Au(111) on CaZrO3(001) (orthorhombic perovskite structure) was studied in ML-r2SCAN+rVV10 (remark: this method failed a lab check), where its work of interfacial separation per unit area equals 0.84 J m-2.
Within ML-r2SCAN with HSE06 band edges, Gaᵢ in hexagonal GaCa₃N₃ (space group P6₃/m) (in the growth that favours it most) (remark: further charges may be stable) is found to have a defect formation energy E^f for a mid-gap Fermi level of 2.24 eV.
Within ML-r2SCAN+rVV10, Si–B–Pb–O glass (20 at.% Si, 14.5 at.% B, 1.8 at.% Pb and 63.6 at.% O) (remark: a learned potential made the glass) is found to have a formation energy per atom (E_form) of -2.76 eV per atom.
triclinic ZnMg₃Na₄H₁₂ (space group P1̄) was studied in ML-r2SCAN, where its electronic contribution to the dielectric constant from r2SCAN equals 3.49.
The (131) surface plane of monoclinic Au₃Pd₈ (space group C2/m) was studied in ML-r2SCAN, where its surface energy γ equals 1.39 J m-2.
orthorhombic MgSiAs₂ (magnesium silicon arsenide) (space group Pna2₁) (at 300 K) was studied in ML-r2SCAN, where its lattice thermal conductivity κ_l in the absence of isotopic disorder equals 16.6 W m-1 K-1.
tetragonal CoTaHf₂ (space group P4/mmm) was studied in ML-r2SCAN, where its bulk modulus B_0 equals 144 GPa.
Within ML-HSE06, tetragonal GaInPdSe₄ (space group I4̄) is found to have a high-frequency dielectric constant of 8.3.
Within ML-r2SCAN, B–Pb–Al–O–N glass (18.2 at.% B, 17.8 at.% Pb, 9.6 at.% Al, 44 at.% O and 10.3 at.% N) (remark: a learned potential made the glass) is found to have a static k value of 12.6.
Within ML-r2SCAN, the (110) surface plane of tetragonal WOBr₄ (tungsten oxytetrabromide) (space group I4) is found to have a VBM depth below vacuum of 7.20 eV.
a Re(0001)/HfSiO₄(101) stack was studied in ML-r2SCAN+rVV10 with HSE06 band edges, where its electron Schottky barrier equals 3.54 eV.
Tantalum dissolved at low concentration in cubic Zn (zinc) (space group Fm3̄m) was studied in ML-r2SCAN, where its heat of solution ΔH_sol from the pure element equals 0.89 eV.